Formula & Space group & Case & Theory & Remark & (+/0) thermodynamic transition level above the valence band edge [eV] \\
\hline
PdS & P4$_{2}$/m, No. 84 & H$_{i}$ & ML-HSE06 & further charges may be stable & 0.85 \\
TiO$_{2}$ & P2$_{1}$/c, No. 14 & Ge$_{Ti}$ & ML-r2SCAN with HSE06 band edges & further charges may be stable & 0.43 \\
InAlN$_{2}$ & Pna2$_{1}$, No. 33 & Sn$_{In}$ & ML-r2SCAN with HSE06 band edges & further charges may be stable & 2.74 \\
Cs$_{5}$CuGaSb$_{3}$ & R3m, No. 160 & V$_{Cs}$ & ML-r2SCAN with HSE06 band edges & further charges may be stable & 0.13 \\
KHfS2F & P21/m & Sr on K's site & ML-HSE06 & further charges may be stable & 2.69 \\
RbNa$_{2}$BO$_{3}$ & Pmmn, No. 59 & Gd$_{Na}$ & ML-HSE06 & further charges may be stable; 4f levels left out & 4.75 \\
Sr$_{3}$Ga$_{2}$As$_{4}$ & Pna2$_{1}$, No. 33 & Ru$_{Ga}$ & ML-DD-RSH-CAM & further charges may be stable & 0.47 \\
wurtzite-derived BeCN$_{2}$ & - & Be$_{i}$ & ML-r2SCAN with HSE06 band edges & further charges may be stable & 3.81 \\
CdZn$_{4}$O$_{5}$ & I$\bar{4}$m2, No. 119 & Ho$_{Cd}$ & ML-HSE06 & further charges may be stable; 4f levels left out & 1.85 \\
GaAlO$_{3}$ & R32, No. 155 & Cl$_{O}$ & ML-r2SCAN with HSE06 band edges & further charges may be stable & 5.78 \\
Na$_{3}$Tm$_{2}$InSe$_{6}$ & C2/m, No. 12 & Sn$_{In}$ & ML-HSE06 & further charges may be stable; 4f levels left out & 1.17 \\
RbBS$_{3}$ & P2$_{1}$/c, No. 14 & F$_{S}$ & ML-r2SCAN with HSE06 band edges & further charges may be stable & 1.23 \\
Cs3CuO3 & P21/c & interstitial Li & ML-DD-RSH-CAM & further charges may be stable & 2.88 \\
Mg$_{3}$MoN$_{4}$ & Pmn2$_{1}$, No. 31 & Cu$_{Mg}$ & ML-r2SCAN with HSE06 band edges & further charges may be stable & 0.76 \\
C8H16N2O4 & P21/c & H vacancy & ML-r2SCAN with HSE06 band edges & further charges may be stable & 1.18 \\
C$_{3}$H$_{8}$ClNO$_{2}$ & P2$_{1}$/c, No. 14 & N$_{i}$ & ML-HSE06 & further charges may be stable & 1.84 \\
La$_{2}$O$_{2}$(O$_{2}$) & C2/m, No. 12 & N$_{O}$ & ML-r2SCAN with HSE06 band edges & further charges may be stable & 2.02 \\
BaZrO3 & I4/mcm & Ta on Zr's site & ML-r2SCAN with HSE06 band edges & further charges may be stable & 4.34 \\
wurtz-stannite Cu$_{2}$CdSiS$_{4}$ & - & Zn$_{Cu}$ & ML-r2SCAN with HSE06 band edges & further charges may be stable & 2.24 \\
Ca$_{5}$SeS$_{4}$ & C2/m, No. 12 & Sb$_{Se}$ & ML-HSE06 & further charges may be stable & 0.73 \\
CsV3O6(TeO3)2 & P63 & Nb on Te's site & ML-r2SCAN with HSE06 band edges & further charges may be stable & 2.89 \\
ZrF4 & I4/mmm & F vacancy & ML-DD-RSH-CAM & further charges may be stable & 8.43 \\
CdP2 & I4122 & N on P's site & ML-DD-RSH-CAM & further charges may be stable & 0.01 \\
CuZn$_{2}$InS$_{4}$ & I$\bar{4}$2m, No. 121 & Al$_{Zn}$ & ML-HSE06 & further charges may be stable & 2.02 \\
GaAs & F$\bar{4}$3m, No. 216 & Mg$_{Ga}$ & ML-r2SCAN with HSE06 band edges & further charges may be stable & 0.01 \\
Pr2(HBrI3)3·H2I & P21/c & Se on I's site & ML-r2SCAN with HSE06 band edges & further charges may be stable; 4f levels left out & 0.93 \\
ZnPdBr$_{6}$ & R$\bar{3}$, No. 148 & O$_{Br}$ & ML-r2SCAN with HSE06 band edges & further charges may be stable & 0.43 \\
ZnAl$_{2}$Te$_{4}$ & P4/nbm, No. 125 & I$_{Te}$ & ML-r2SCAN+rVV10 with HSE06 band edges & further charges may be stable & 1.93 \\
Si$_{2}$SeO$_{3}$ & Cm, No. 8 & Se$_{O}$ & ML-r2SCAN+rVV10 with HSE06 band edges & further charges may be stable & 0.68 \\
K$_{5}$Zr$_{2}$F$_{13}$ & C2/m, No. 12 & K$_{i}$ & ML-r2SCAN with HSE06 band edges & further charges may be stable & 7.53 \\
SrCa$_{5}$O$_{6}$ & C2/m, No. 12 & Y$_{Ca}$ & ML-r2SCAN with HSE06 band edges & further charges may be stable & 5.18 \\